These calculated values have been blurred a little, so none is exact

Within approximate HSE06, Be substituting for In immediately neighbouring a vacancy left by a missing In atom in zinc-blende InP (F-43m) (remark: Be_In–v_In(0) can rearrange into a lower defect; the host may rearrange around Be_In–v_In(0); Be_In–v_In can rearrange into a lower defect; v_In(0) can rearrange into a lower defect; the host may rearrange around v_In(0); v_In can rearrange into a lower defect) is found to have a binding energy in the neutral charge state of 1.9 eV. One Na atom in place of a host Mg atom and a single Li atom replacing Mg side by side in periclase (MgO) was studied in approximate HSE06, where its fixed-charge binding energy for Li_Mg(0) + Na_Mg(-1) → Li_Mg–Na_Mg(-1) equals 0.34 eV. Within approximate HSE06, H at an interstitial site paired with a single Te atom replacing Sb at nearest-neighbour distance in cubic GaSb (remark: the host may rearrange around Te_Sb–H_i(0); the host may rearrange around H_i(-1)) is found to have an energy gain upon Te_Sb(+1) + H_i(-1) → Te_Sb–H_i(0) of 0.55 eV. Cl hopping via vacancies in GeO2 (P3121) (α-quartz, on O's site, paired with a vacancy of O, charge +3) was studied in approximate r2SCAN (remark: The guest and the vacancy have formal charges of one sign, so they may repel, and be kept together only by the definition), where its migration barrier (along [0 0 1]) equals 2.57 eV. Within approximate r2SCAN, migration of interstitial palladium in BAs (F-43m) (zinc-blende, charge 0) is found to have a diffusion barrier (in all three dimensions) of 1.27 eV. Fe substituting for Ga adjacent to one In atom in place of a host Ga atom in α-GaN was studied in approximate HSE06, where its charge transition level (0/-1) below the conduction band minimum equals 0.51 eV. The first-neighbour pair formed by one C atom in place of a host B atom and one H atom in an interstitial position in bulk hexagonal BN was studied in approximate HSE06, where its E(+2/0) − E_VBM equals 1.1 eV. Within approximate HSE06, Ga at a site normally held by Al as a nearest neighbour of N occupying one O site in θ-Al2O3 (C2/m) is found to have a binding energy (attraction positive) for Ga_Al(0) + N_O(+1) → Ga_Al–N_O(+1) of 0.71 eV. The nearest-neighbour configuration of Zr at a site normally held by Al and one Mg atom in place of a host Al atom in wurtzite AlN (P63mc) was studied in approximate HSE06, where its 0/-1 charge-state transition energy above the VBM equals 4.86 eV. The first-neighbour pair formed by the C monovacancy and a single Si vacancy in 3C-SiC was studied in approximate HSE06 (remark: v_Si can rearrange into a lower defect), where its binding energy in the neutral charge state equals 4.02 eV. A complex of one Sn atom in place of a host Hf atom and S at a site normally held by O at nearest-neighbour separation in monoclinic HfO2 (P21/c) was studied in approximate HSE06 (remark: a level of S_O–Sn_Hf may be missing), where its reaction energy gain for S_O(+4) + Sn_Hf(0) → S_O–Sn_Hf(+4) equals 0.07 eV. Within approximate HSE06, a nearest-neighbor pair of hafnium on the gallium site and a C_O substitution in beta-Ga2O3 (remark: the host may rearrange around C_O–Hf_Ga(+2)) is found to have an association energy for C_O(+1) + Hf_Ga(+1) → C_O–Hf_Ga(+2) of -0.76 eV.